# Neural-network predictions for real and hypothetical materials

compound & method & remark & result \\
\hline
BiAl0.75Sc0.25O3/BaTiO3 on GdScO3(001) & an ML model of a dielectric-dependent hybrid with spin–orbit coupling & this method failed a lab check & ΔE$_{v}$ (BiAl$_{0.75}$Sc$_{0.25}$O$_{3}$ relative to BaTiO$_{3}$) 0.47 eV \\
Ba0.5Pb0.5HfO3/SrHf0.25Ti0.75O3 on PbSnO3(001) & an ML model of a dielectric-dependent hybrid with spin–orbit coupling & this method failed a lab check & ΔE$_{v}$ (Ba$_{0.5}$Pb$_{0.5}$HfO$_{3}$ relative to SrHf$_{0.25}$Ti$_{0.75}$O$_{3}$) 0.34 eV \\
KTa$_{0.25}$Nb$_{0.75}$O$_{3}$/Ba$_{0.5}$Pb$_{0.5}$Hf$_{0.75}$Ti$_{0.25}$O$_{3}$ on BiInO$_{3}$(001) & an ML model of a dielectric-dependent hybrid with spin–orbit coupling & this method failed a lab check & ΔE$_{v}$ (KTa$_{0.25}$Nb$_{0.75}$O$_{3}$ relative to Ba$_{0.5}$Pb$_{0.5}$Hf$_{0.75}$Ti$_{0.25}$O$_{3}$) -0.27 eV \\
PbZr$_{0.75}$Sn$_{0.25}$O$_{3}$/KTa$_{0.5}$Nb$_{0.5}$O$_{3}$ on SrTiO$_{3}$(001) & an ML model of a dielectric-dependent hybrid with spin–orbit coupling & this method failed a lab check & ΔE$_{v}$ (PbZr$_{0.75}$Sn$_{0.25}$O$_{3}$ relative to KTa$_{0.5}$Nb$_{0.5}$O$_{3}$) 0.99 eV \\
β-Al$_{0.5}$In$_{0.5}$GaO$_{3}$/β-(Al$_{0.25}$Ga$_{0.75}$)$_{2}$O$_{3}$ on β-Al$_{1.5}$Ga$_{0.5}$O$_{3}$($\bar{2}$01) & an ML model of a dielectric-dependent hybrid with spin–orbit coupling & this method failed a lab check & ΔE$_{v}$ (β-Al$_{0.5}$In$_{0.5}$GaO$_{3}$ relative to β-Al$_{0.5}$Ga$_{1.5}$O$_{3}$) 0.51 eV \\
β-Al1.5In0.5O3/β-Al1.25In0.5Ga0.25O3 on β-Al0.5Ga1.5O3(001) & an ML model of a dielectric-dependent hybrid with spin–orbit coupling & this method failed a lab check & ΔE$_{v}$ (β-Al$_{1.5}$In$_{0.5}$O$_{3}$ relative to β-Al$_{1.25}$In$_{0.5}$Ga$_{0.25}$O$_{3}$) -0.16 eV \\
NaTaO3/NaNbO3 on SrTiO3(001) & an ML model of a dielectric-dependent hybrid with spin–orbit coupling & this method failed a lab check & ΔE$_{v}$ (NaTaO$_{3}$ relative to NaNbO$_{3}$) -0.21 eV \\
SrGeO$_{3}$/BiGaO$_{3}$ on NaTaO$_{3}$(001) & an ML model of a dielectric-dependent hybrid with spin–orbit coupling & this method failed a lab check & ΔE$_{v}$ (SrGeO$_{3}$ relative to BiGaO$_{3}$) -1.01 eV \\
β-Al0.75In0.25GaO3/β-Al0.75Ga1.25O3 on β-Al1.5In0.25Ga0.25O3(001) & an ML model of a dielectric-dependent hybrid with spin–orbit coupling & this method failed a lab check & ΔE$_{v}$ (β-Al$_{0.75}$In$_{0.25}$GaO$_{3}$ relative to β-Al$_{0.75}$Ga$_{1.25}$O$_{3}$) 0.06 eV \\
PbZr0.25Hf0.75O3/SrZr0.5Hf0.5O3 on YInO3(001) & an ML model of a dielectric-dependent hybrid with spin–orbit coupling & this method failed a lab check & ΔE$_{v}$ (PbZr$_{0.25}$Hf$_{0.75}$O$_{3}$ relative to SrZr$_{0.5}$Hf$_{0.5}$O$_{3}$) 1.24 eV \\
CaTiO$_{3}$/KTa$_{0.25}$Nb$_{0.75}$O$_{3}$ on BaTiO$_{3}$(001) & an ML model of a dielectric-dependent hybrid with spin–orbit coupling & this method failed a lab check & ΔE$_{v}$ (CaTiO$_{3}$ relative to KTa$_{0.25}$Nb$_{0.75}$O$_{3}$) 0.07 eV \\
β-(Al$_{0.625}$Ga$_{0.375}$)$_{2}$O$_{3}$/β-Al$_{0.75}$In$_{0.25}$GaO$_{3}$ on β-Al$_{0.5}$In$_{0.25}$Ga$_{1.25}$O$_{3}$(001) & an ML model of a dielectric-dependent hybrid with spin–orbit coupling & this method failed a lab check & ΔE$_{v}$ (β-Al$_{1.25}$Ga$_{0.75}$O$_{3}$ relative to β-Al$_{0.75}$In$_{0.25}$GaO$_{3}$) -0.15 eV \\
β-(In$_{0.25}$Ga$_{0.75}$)$_{2}$O$_{3}$/β-(Al$_{0.125}$Ga$_{0.875}$)$_{2}$O$_{3}$ on β-Al$_{0.5}$Ga$_{1.5}$O$_{3}$($\bar{2}$01) & an ML model of a dielectric-dependent hybrid with spin–orbit coupling & this method failed a lab check & ΔE$_{v}$ (β-In$_{0.5}$Ga$_{1.5}$O$_{3}$ relative to β-Al$_{0.25}$Ga$_{1.75}$O$_{3}$) 0.37 eV \\
β-Ga$_{2}$O$_{3}$/β-(Al$_{0.75}$In$_{0.25}$)$_{2}$O$_{3}$ on β-In$_{0.25}$Ga$_{1.75}$O$_{3}$(001) & an ML model of a dielectric-dependent hybrid with spin–orbit coupling & this method failed a lab check & ΔE$_{v}$ (β-Ga$_{2}$O$_{3}$ relative to β-Al$_{1.5}$In$_{0.5}$O$_{3}$) 0.33 eV \\
PbSn$_{0.75}$Ti$_{0.25}$O$_{3}$/PbSnO$_{3}$ on SrHf$_{0.25}$Ti$_{0.75}$O$_{3}$(001) & an ML model of a dielectric-dependent hybrid with spin–orbit coupling & this method failed a lab check & ΔE$_{v}$ (PbSn$_{0.75}$Ti$_{0.25}$O$_{3}$ relative to PbSnO$_{3}$) 0.14 eV \\
β-Al$_{1.25}$In$_{0.5}$Ga$_{0.25}$O$_{3}$/β-Al$_{1.25}$In$_{0.25}$Ga$_{0.5}$O$_{3}$ on β-Al$_{0.5}$In$_{0.25}$Ga$_{1.25}$O$_{3}$(010) & an ML model of a dielectric-dependent hybrid with spin–orbit coupling & this method failed a lab check & ΔE$_{v}$ (β-Al$_{1.25}$In$_{0.5}$Ga$_{0.25}$O$_{3}$ relative to β-Al$_{1.25}$In$_{0.25}$Ga$_{0.5}$O$_{3}$) -0.01 eV \\
β-(In$_{0.25}$Ga$_{0.75}$)$_{2}$O$_{3}$/β-(Al$_{0.125}$Ga$_{0.875}$)$_{2}$O$_{3}$ on β-Al$_{0.75}$In$_{0.25}$GaO$_{3}$(010) & an ML model of a dielectric-dependent hybrid with spin–orbit coupling & this method failed a lab check & ΔE$_{v}$ (β-In$_{0.5}$Ga$_{1.5}$O$_{3}$ relative to β-Al$_{0.25}$Ga$_{1.75}$O$_{3}$) 0.03 eV \\
AgSbO$_{3}$/SrGeO$_{3}$ on PrScO$_{3}$(001) & an ML model of a dielectric-dependent hybrid with spin–orbit coupling & this method failed a lab check & ΔE$_{v}$ (AgSbO$_{3}$ relative to SrGeO$_{3}$) 0.41 eV \\
SrSnO$_{3}$/PbTi$_{0.25}$Ge$_{0.75}$O$_{3}$ on NdGaO$_{3}$(001) & an ML model of a dielectric-dependent hybrid with spin–orbit coupling & this method failed a lab check & ΔE$_{v}$ (SrSnO$_{3}$ relative to PbTi$_{0.25}$Ge$_{0.75}$O$_{3}$) -1.67 eV \\
KTa$_{0.75}$Nb$_{0.25}$O$_{3}$/Sr$_{0.5}$Ca$_{0.5}$ZrO$_{3}$ on SrHf$_{0.5}$Ge$_{0.5}$O$_{3}$(001) & an ML model of a dielectric-dependent hybrid with spin–orbit coupling & this method failed a lab check & ΔE$_{v}$ (KTa$_{0.75}$Nb$_{0.25}$O$_{3}$ relative to Sr$_{0.5}$Ca$_{0.5}$ZrO$_{3}$) 0.33 eV \\
Ba$_{0.5}$Pb$_{0.5}$SnO$_{3}$/Ca$_{0.5}$Pb$_{0.5}$HfO$_{3}$ on Y$_{0.5}$Bi$_{0.5}$ScO$_{3}$(001) & an ML model of a dielectric-dependent hybrid with spin–orbit coupling & this method failed a lab check & ΔE$_{v}$ (Ba$_{0.5}$Pb$_{0.5}$SnO$_{3}$ relative to Ca$_{0.5}$Pb$_{0.5}$HfO$_{3}$) -1.08 eV \\
NaTaO3/KTa0.75Nb0.25O3 on NdScO3(001) & an ML model of a dielectric-dependent hybrid with spin–orbit coupling & this method failed a lab check & ΔE$_{v}$ (NaTaO$_{3}$ relative to KTa$_{0.75}$Nb$_{0.25}$O$_{3}$) -0.05 eV \\
β-Ga$_{2}$O$_{3}$/β-Al$_{0.75}$In$_{0.5}$Ga$_{0.75}$O$_{3}$ on β-AlIn$_{0.25}$Ga$_{0.75}$O$_{3}$(001) & an ML model of a dielectric-dependent hybrid with spin–orbit coupling & this method failed a lab check & ΔE$_{v}$ (β-Ga$_{2}$O$_{3}$ relative to β-Al$_{0.75}$In$_{0.5}$Ga$_{0.75}$O$_{3}$) -0.16 eV \\
SrZr$_{0.5}$Ti$_{0.5}$O$_{3}$/BaTiO$_{3}$ on KNbO$_{3}$(001) & an ML model of a dielectric-dependent hybrid with spin–orbit coupling & this method failed a lab check & ΔE$_{v}$ (SrZr$_{0.5}$Ti$_{0.5}$O$_{3}$ relative to BaTiO$_{3}$) -0.54 eV \\
PbZr0.25Sn0.75O3/KNbO3 on PbSnO3(001) & an ML model of a dielectric-dependent hybrid with spin–orbit coupling & this method failed a lab check & ΔE$_{v}$ (PbZr$_{0.25}$Sn$_{0.75}$O$_{3}$ relative to KNbO$_{3}$) 0.37 eV \\
K0.5Na0.5TaO3/KTaO3 on KTa0.75Sb0.25O3(001) & an ML model of a dielectric-dependent hybrid with spin–orbit coupling & this method failed a lab check & ΔE$_{v}$ (K$_{0.5}$Na$_{0.5}$TaO$_{3}$ relative to KTaO$_{3}$) 0.02 eV \\
CaSnO$_{3}$/La$_{0.5}$Bi$_{0.5}$ScO$_{3}$ on SrTiO$_{3}$(001) & an ML model of a dielectric-dependent hybrid with spin–orbit coupling & this method failed a lab check & ΔE$_{v}$ (CaSnO$_{3}$ relative to La$_{0.5}$Bi$_{0.5}$ScO$_{3}$) -1.74 eV \\
β-Al$_{1.25}$In$_{0.5}$Ga$_{0.25}$O$_{3}$/β-(Al$_{0.75}$In$_{0.25}$)$_{2}$O$_{3}$ on β-Al$_{0.5}$Ga$_{1.5}$O$_{3}$($\bar{2}$01) & an ML model of a dielectric-dependent hybrid with spin–orbit coupling & this method failed a lab check & ΔE$_{v}$ (β-Al$_{1.25}$In$_{0.5}$Ga$_{0.25}$O$_{3}$ relative to β-Al$_{1.5}$In$_{0.5}$O$_{3}$) 0.16 eV \\
PbZr$_{0.25}$Ti$_{0.75}$O$_{3}$/Ba$_{0.5}$Pb$_{0.5}$TiO$_{3}$ on KTa$_{0.75}$Nb$_{0.25}$O$_{3}$(001) & an ML model of a dielectric-dependent hybrid with spin–orbit coupling & this method failed a lab check & ΔE$_{v}$ (PbZr$_{0.25}$Ti$_{0.75}$O$_{3}$ relative to Ba$_{0.5}$Pb$_{0.5}$TiO$_{3}$) 0.11 eV \\
SrSnO$_{3}$/Ba$_{0.5}$Pb$_{0.5}$Hf$_{0.5}$Ti$_{0.5}$O$_{3}$ on SrTiO$_{3}$(001) & an ML model of a dielectric-dependent hybrid with spin–orbit coupling & this method failed a lab check & ΔE$_{v}$ (SrSnO$_{3}$ relative to Ba$_{0.5}$Pb$_{0.5}$Hf$_{0.5}$Ti$_{0.5}$O$_{3}$) -1.47 eV \\
β-AlIn$_{0.25}$Ga$_{0.75}$O$_{3}$/β-Al$_{1.25}$In$_{0.5}$Ga$_{0.25}$O$_{3}$ on β-Ga$_{2}$O$_{3}$($\bar{2}$01) & an ML model of a dielectric-dependent hybrid with spin–orbit coupling & this method failed a lab check & ΔE$_{v}$ (β-AlIn$_{0.25}$Ga$_{0.75}$O$_{3}$ relative to β-Al$_{1.25}$In$_{0.5}$Ga$_{0.25}$O$_{3}$) -0.17 eV \\
PbTiO$_{3}$/K$_{0.5}$Ag$_{0.5}$Nb$_{0.75}$Sb$_{0.25}$O$_{3}$ on CaZrO$_{3}$(001) & an ML model of a dielectric-dependent hybrid with spin–orbit coupling & this method failed a lab check & ΔE$_{v}$ (PbTiO$_{3}$ relative to K$_{0.5}$Ag$_{0.5}$Nb$_{0.75}$Sb$_{0.25}$O$_{3}$) 0.97 eV \\